Predictions of a model fitted to DFT for real and hypothetical materials

[ML-r²SCAN+rVV10] amorphous Si77La18Y5 oxynitride with 46% N (remark: a learned potential made the glass): gravimetric density = 3.73 g/cm³
[ML-r²SCAN+rVV10] P9H20C3ClO5 (space group Pc): estimated band-gap energy = 5.12 eV
[ML-r²SCAN+rVV10] K2OsBr5F (space group I4mm): electron band mass = 13.7 m0
[ML-r²SCAN+rVV10] Cd1 Cu1 Ga1 S3 (space group Cm), Cu–Ga exchange defect, charge: 0: E_f (close antisite pair) = 0.55 eV
[ML-r2SCAN meta-GGA] crystalline IrPd gate on a-Al2O3 (remark: a learned potential made the glass; this method failed a lab check): effective work function = 5.32 eV
[ML-r2SCAN meta-GGA] VO2F·H2O (space group Pc): electron band mass = 3.6 m0
[ML-r2SCAN meta-GGA] Ca1 O6 Pd1 S1 (space group Imm2): electronic dielectric constant = 4.84
[an ML model of a dielectric-dependent hybrid+SOC] β-Al0.25In0.25Ga1.5O3/β-Al1.5In0.25Ga0.25O3 on β-Al0.75In0.25GaO3(010) (remark: this method failed a lab check): valence band offset E_v(β-Al0.25In0.25Ga1.5O3) − E_v(β-Al1.5In0.25Ga0.25O3) = 0.22 eV